About these data: all values are estimated by a machine-learned model of the named method and are neither calculated nor measured. Some random noise has been added.

Applied to the 1NN complex of one Mg atom in place of a host In atom with a single N atom replacing P in InP, estimated HSE06 gives the pair binding energy (energy of the isolated neutral defects minus that of the neutral pair) as 0.70 eV.
As for substitutional Y in the first coordination shell of Cd occupying one Si site in Si, the neutral-pair binding energy (positive when the pair is more stable than its separate neutral parts) with estimated HSE06 comes out at 1.7 eV.
The estimated HSE06 number for the neutral binding energy (referenced to the two isolated neutral defects, positive if pairing is favoured) of the 1NN complex of substitutional Ba on the Al site with Se on the O sublattice in α-Al2O3 is about 0.8 eV.
Within estimated HSE06, the pair binding energy (energy of the isolated neutral defects minus that of the neutral pair) for the nearest-neighbour pair of one Hf atom in place of a host In atom and As on the P sublattice in zinc-blende InP comes to about 0.4 eV.
Modelling the W(110)/WO2(111) (tugarinovite structure) stack with 12.8 atoms of P per square nanometre between the layers (remark: this method has passed no lab check, and failed one on pairs that react) with estimated r2SCAN+rVV10, one finds that the relaxed interfacial work of separation is 0.91 J/m2.
Density functional theory with estimated HSE06 puts the pair dissociation energy (energy needed to split the neutral pair into isolated neutral defects) for the Be-on-Ge substitution with Mn at an interstitial site as its nearest neighbour in quartz-type GeO2 at 6.7 eV.
The estimated HSE06 number for the incremental interstitial binding energy of a single Zr interstitial attached to a vacancy decorated with two B on adjacent substitutional sites in silicon (remark: all defects neutral) is 4.3 eV.
